1. Ca4Sb2O [I4/mmm]: ML-r²SCAN Young's modulus 92 GPa